Surrogate-model predictions for materials that may not exist (not simulated directly):

With ML-r2SCAN, we obtain for tetragonal Sc2MgPd9 (P-4m2, tetragonal) an interband ε_2 at 1 eV of 18.3. With ML-r2SCAN, we obtain for tetragonal Ni2PdGa (P4/mmm, tetragonal) an interband ε_2 at 1 eV of 52.8. Calculations on orthorhombic Sr3CaZn3 (Cmcm, orthorhombic) with ML-r2SCAN yield an interband ε_2 at 1 eV of 32.0. Calculations on orthorhombic Pt2PdSi (Fmmm, orthorhombic) with ML-r2SCAN yield an interband ε_2 at 1 eV of 38.6. With ML-r2SCAN, we obtain for tetragonal Ba2Si2AgSnP4 (I-4c2, tetragonal) an interband ε_2 at 1 eV of 5.8. With ML-r2SCAN, we obtain for tetragonal MgGaGe (I4mm, tetragonal) an interband ε_2 at 1 eV of 49.2. Calculations on CaIr4B (Fdd2) with ML-r2SCAN yield an interband ε_2 at 1 eV of 50.9. With ML-r2SCAN, we obtain for cubic Te4Ga (Pm-3m, cubic) an interband ε_2 at 1 eV of 29.4. With ML-r2SCAN, we obtain for SrMg9Nb2 (I41/amd) an interband ε_2 at 1 eV of 43.6. With ML-r2SCAN, we obtain for Zr3Mn9Pd16 (R-3) an interband ε_2 at 1 eV of 39.5. With ML-r2SCAN, we obtain for tetragonal MnNi4 (I4/m, tetragonal) an interband ε_2 at 1 eV of 37.6. With ML-r2SCAN, we obtain for rhombohedral ordered Ti3Si0.6Sn0.4CN (R3m, rhombohedral) an interband ε_2 at 1 eV of 37.0. Calculations on tetragonal ScPt9Ag2 (P4/mmm, tetragonal) with ML-r2SCAN yield an interband ε_2 at 1 eV of 55.3. With ML-r2SCAN, we obtain for MgZrZn5FeNiRu (Pmc21) an interband ε_2 at 1 eV of 40.7. With ML-r2SCAN, we obtain for Cu20AgAu16F3 (F-43m) an interband ε_2 at 1 eV of 25.6. With ML-r2SCAN, we obtain for hexagonal Nb4GaGeIr2 (P-6m2, hexagonal) an interband ε_2 at 1 eV of 35.4. Calculations on tetragonal La2TiNiAg4Pd6 (P4/mmm, tetragonal) with ML-r2SCAN yield an interband ε_2 at 1 eV of 35.6. With ML-r2SCAN, we obtain for orthorhombic CaLaHfIn (F222, orthorhombic) an interband ε_2 at 1 eV of 37.2. Calculations on orthorhombic SrCu7Mg5 (Imm2, orthorhombic) with ML-r2SCAN yield an interband ε_2 at 1 eV of 42.3. With ML-r2SCAN, we obtain for monoclinic Ho2Nb2C3 (C2/m, monoclinic) an interband ε_2 at 1 eV of 23.1. With ML-r2SCAN+rVV10, we obtain for trigonal BaTi8S16 (P-3m1, trigonal) an interband ε_2 at 1 eV of 2.81. Calculations on hexagonal Au2Al7 (P6/mmm, hexagonal) with ML-r2SCAN yield an interband ε_2 at 1 eV of 66. Calculations on monoclinic NiSc6Se3O2 (C2/m, monoclinic) with ML-r2SCAN yield an interband ε_2 at 1 eV of 20.3. With ML-r2SCAN, we obtain for trigonal CaIrSbGa (P-3m1, trigonal) an interband ε_2 at 1 eV of 18.2. Calculations on monoclinic PtAs (P21/c, monoclinic) with ML-r2SCAN yield an interband ε_2 at 1 eV of 29.9. With ML-r2SCAN, we obtain for trigonal Ti5Zn4Ga7 (P-3m1, trigonal) an interband ε_2 at 1 eV of 32.9. Calculations on tetragonal Ca2Li2Sb (P4/mbm, tetragonal) with ML-r2SCAN+rVV10 yield an interband ε_2 at 1 eV of 9.6. With ML-r2SCAN+rVV10, we obtain for Sr4SbTe3 (I4/mmm) an interband ε_2 at 1 eV of 1.49. Calculations on tetragonal Sr2Pt3AgSb4 (P-4m2, tetragonal) with ML-r2SCAN yield an interband ε_2 at 1 eV of 30.0. With ML-r2SCAN, we obtain for hexagonal La5RuAg3 (P63/mcm, hexagonal) an interband ε_2 at 1 eV of 40.6. With ML-r2SCAN, we obtain for tetragonal Y2Rh3ZnSi4 (P-4m2, tetragonal) an interband ε_2 at 1 eV of 35.3. Calculations on Sc3Zr2B8Bi2 (P-6m2) with ML-r2SCAN yield an interband ε_2 at 1 eV of 27.3.